Estimates, from a fitted model

# ML-estimated bulk modulus K [gigapascals]; ML-estimated heat of formation [eV atom⁻¹]; ML-estimated highest zone-center phonon frequency [cm⁻¹]; ML-estimated atomic volume [Å³ per atom]
As2H is 15.6, 0.08, 1638, 19.8
Ir0.26Ba0.74 is 19.0, -0.19, 127, 42
TiKSN (Pnma) is 58, -1.44, 739, 19.3
K3BO3 is 38.6, -2.20, 1173, 17.0
TiNbAsV (Im-3m) is 160, -0.62, 337, 15.6
GaK3N2 is 41.1, -0.26, 611, 20
Gd3B3WO12 is 141, -3.14, 1305, 11.5
Ba3Zr2Eu2CoO11 is 128, -3.33, 713, 14.6
FeSr2H6 is 53, -0.55, 1742, 11.4
Mg2SrNaF7 is 71, -3.81, 569, 12.5
Bi2Te2.4S0.6 is 37.6, -0.20, 180, 32
Mg2O3 is 146, -2.47, 756, 9.6
Nd4Mn1.55Ag1.25Ge3.2Sb0.8 is 76, -0.77, 237, 23
LiFe2S3 is 38.1, -0.79, 422, 19.0
Ca0.97Ti0.364Ge0.156Si1.5O5 is 121, -3.21, 1071, 12.0
Nd0.97MnAsO0.97F0.03 is 74, -2.05, 421, 18.3